Machine-learning estimates, not calculations

formula	functional	remark	ideal work of separation [J m-2]
La(110) (Fm-3m) grown on Ti<sub>2</sub>GaN(0001) (P6<sub>3</sub>/mmc)	ML-predicted r2SCAN+rVV10	-	2.72
Ti<sub>2</sub>O(10-10) (P-3m1) grown on Tm(0001) (P6<sub>3</sub>/mmc)	ML-predicted r2SCAN+rVV10	-	3.44
Pa-3 CuS2(100) on C2/c Li3TaO4(001)	ML-predicted r2SCAN+rVV10	this method failed a lab check: work of separation	0.56
ZrIr<sub>3</sub>(100) (Pm-3m) grown on MgAu(110) (Pm-3m)	ML-predicted r2SCAN+rVV10	-	3.31
CoF<sub>2</sub>(110) (P4<sub>2</sub>/mnm) grown on HgI<sub>2</sub>(001) (P4<sub>2</sub>/nmc)	ML-predicted r2SCAN+rVV10	-	0.24
WSe<sub>2</sub>(0001) (P6<sub>3</sub>/mmc) grown on ScPO<sub>4</sub>(100) (I4<sub>1</sub>/amd)	ML-predicted r2SCAN+rVV10	-	0.32
Au(110) (Fm-3m) grown on Sr(10-11) (P6<sub>3</sub>/mmc)	ML-predicted r2SCAN+rVV10	-	2.82
MgSc<sub>2</sub>S<sub>4</sub>(100) (Fd-3m) grown on Si<sub>3</sub>Ge(110) (P-4m2) [diamond structure (100)]	ML-predicted r2SCAN+rVV10	-	1.45
NbSe<sub>2</sub>(0001) (P6<sub>3</sub>/mmc) grown on CsBr(110) (Pm-3m)	ML-predicted r2SCAN+rVV10	this method failed a lab check: work of separation	0.31
CoGe(110) (C2/m) grown on FePt(001) (P4/mmm)	ML-predicted r2SCAN+rVV10	-	3.9
TaP(001) (I4<sub>1</sub>md) grown on Pt<sub>2</sub>Si<sub>3</sub>(0001) (P6<sub>3</sub>/mmc)	ML-predicted r2SCAN+rVV10	-	4.41
Ga<sub>2</sub>O<sub>3</sub>(0001) (R-3c) grown on RbPrSe<sub>2</sub>(0001) (R-3m)	ML-predicted r2SCAN+rVV10	-	0.7
Pt<sub>5</sub>Se<sub>4</sub>(001) (P2<sub>1</sub>/c) grown on NaLuS<sub>2</sub>(10-14) (R-3m)	ML-predicted r2SCAN+rVV10	this method failed a lab check: work of separation	0.73
Fd-3m PrPt2(110) on P4/mmm NbRu(101)	ML-predicted r2SCAN+rVV10	-	3.68
RuO<sub>2</sub>(100) (P4<sub>2</sub>/mnm) grown on NbAs<sub>2</sub>(001) (C2/m)	ML-predicted r2SCAN+rVV10	-	3.19
Ca(001) on LaOBr(001) (matlockite structure)	ML-predicted r2SCAN+rVV10	this method failed a lab check: a work of adhesion's change between two substrates	0.43